Surrogate-model predictions

diamond cubic Si, Zn-Au pair ($\mathrm{Zn_{Si}}$–$\mathrm{Au_{Si}}$) | surrogate DFT-HSE06 (remark: shallow levels aren't counted) | (0/1-) acceptor level above the valence band: 0.38 eV
monoclinic HfO$_2$ [P2$_1$/c, no. 14], Lu-Al pair ($\mathrm{Lu_{Hf}}$–$\mathrm{Al_{Hf}}$) | surrogate DFT-HSE06 | pair binding energy (E$_F$ at midgap, isolated defects minus complex): -0.01 eV
cuprite Cu$_2$O, migration of the Mo interstitial, neutral charge state | ML-estimated DFT-r2SCAN | migration barrier: 0.69 eV
zincblende AlAs, vacancy-Ba pair ($\mathrm{V_{Al}}$–$\mathrm{Ba_{Al}}$) | surrogate DFT-HSE06 (remark: shallow levels aren't counted) | (2-/3-) triple acceptor level above the valence band: 1.57 eV
3C-SiC [F$\bar{4}$3m, no. 216], Sn-Br pair ($\mathrm{Sn_{Si}}$–$\mathrm{Br_{Si}}$) | estimated DFT-HSE06 | pair binding energy ($\mathrm{Br_{Si}}^{1+}$ + $\mathrm{Sn_{Si}}^{0}$ → ($\mathrm{Br_{Si}}$-$\mathrm{Sn_{Si}}$)$^{1+}$, isolated defects minus complex): 0.12 eV
wurtzite AlN, migration of the Bi interstitial, 1+ charge state | ML-DFT-r2SCAN | migration barrier: 1.13 eV
α-SnO [P4/nmm], Mg on Sn's site next to N on O's site | estimated DFT-HSE06 | pair binding energy (neutral defects, isolated defects minus complex): 0.11 eV
rutile SnO$_2$ [P4$_2$/mnm, no. 136], In-Cd pair ($\mathrm{In_{Sn}}$–$\mathrm{Cd_{Sn}}$) | estimated DFT-HSE06 (remark: shallow levels aren't counted) | (2-/3-) triple acceptor level above the valence band: 1.89 eV
zinc-blende CdTe [F-43m], N on Te's site next to interstitial K | surrogate DFT-HSE06 | pair binding energy ($\mathrm{N_{Te}}^{1-}$ + $\mathrm{K_{i}}^{1+}$ → ($\mathrm{N_{Te}}$-$\mathrm{K_{i}}$)$^{0}$, isolated defects minus complex): 0.48 eV
α-Al2O3 [R-3c], Ca on Al's site next to Zn on Al's site | ML-DFT-HSE06 (remark: shallow levels aren't counted) | (1-/2-) double acceptor level above the valence band: 1.85 eV
bixbyite In2O3 [Ia-3], Be on In's site next to interstitial Cu | ML-DFT-HSE06 (remark: shallow levels aren't counted) | (2+/1+) double donor level below the conduction band: 1.7 eV
TiO2 [P42/mnm], Pd migration by the interstitial mechanism, rutile, charge +4 | ML-predicted DFT-r2SCAN | migration barrier: 1.64 eV
monoclinic ZrO$_2$, Fe-As pair ($\mathrm{Fe_{i}}$–$\mathrm{As_{Zr}}$) | ML-DFT-HSE06 | pair binding energy ($\mathrm{As_{Zr}}^{3-}$ + $\mathrm{Fe_{i}}^{0}$ → ($\mathrm{As_{Zr}}$-$\mathrm{Fe_{i}}$)$^{3-}$, isolated defects minus complex): 0.96 eV
zincblende Si$_{0.5}$Ge$_{0.5}$, complex formed by the vanadium interstitial and Sn replacing Ge, ordered alloy phase | surrogate DFT-HSE06 | pair binding energy ($\mathrm{Sn_{Ge}}^{0}$ + $\mathrm{vanadium_{i}}^{0}$ → ($\mathrm{Sn_{Ge}}$-$\mathrm{vanadium_{i}}$)$^{0}$, isolated defects minus complex): 0.14 eV
zincblende GaAs, C-B pair ($\mathrm{C_{i}}$–$\mathrm{B_{Ga}}$) | ML-estimated DFT-HSE06 | pair binding energy ($\mathrm{B_{Ga}}^{0}$ + $\mathrm{C_{i}}^{2+}$ → ($\mathrm{B_{Ga}}$-$\mathrm{C_{i}}$)$^{2+}$, isolated defects minus complex): 0.93 eV
cubic BAs [F-43m], La on B's site next to Te on As's site | ML-DFT-HSE06 | pair binding energy (E$_F$ at the VBM, isolated defects minus complex): 0.05 eV